Surrogate-model predictions

compound & space group & system & theory & result \\
\hline
BN & F-43m & -1 state of Au_int, zinc-blende & surrogate HSE06 & migration barrier 2.43 eV \\
Au & Fm-3m & Au-site Ag with an adjacent Au vacancy, fcc & surrogate r2SCAN & rate-limiting migration barrier 0.91 eV \\
ZnTe & F-43m & migration of interstitial Cr, zinc-blende, charge +1 & ML-predicted r2SCAN & migration barrier 0.57 eV \\
rutile TiO2 & - & mobile interstitial Sb in the +1 charge state & surrogate HSE06 & migration energy 1.09 eV \\
GeO2 & P42/mnm & Ba_Ge–V_Ge complex [-6], rutile & ML-predicted r2SCAN & migration barrier 2.71 eV \\
BAs & F-43m & vacancy-assisted Nb on B sites (with V_B), q = 0, zinc-blende & estimated r2SCAN & activation energy for migration 3.94 eV \\
WSe2 & P63/mmc & sulfur migration by the interstitial mechanism, bulk 2H, charge -2 & estimated HSE06 & migration barrier 1.46 eV \\
Al2O3 & - & C_int(0), corundum & ML-predicted r2SCAN & energy barrier for diffusion (excluding formation) 2.48 eV \\